Machine-learning estimates, not calculations

Formula	Symmetry	System	Theory	Remark	Result
4H-SiC	-	1NN complex of Cr occupying one C site with the Be_i defect	ML-estimated HSE06	shallow levels aren't counted	transition level above valence band (0/-1) 2.79 eV
monoclinic HfO2	-	nearest-neighbour pair of the Co_i defect and the N-on-O substitution	estimated HSE06	shallow levels aren't counted	E_C − ε(+1/0) 2.52 eV
monoclinic ZrO2	P21/c	nearest-neighbor pair of Sn substituting for Zr and substitutional Ga on the Zr sublattice	surrogate HSE06	-	binding energy for E_F pinned at mid-gap 0.17 eV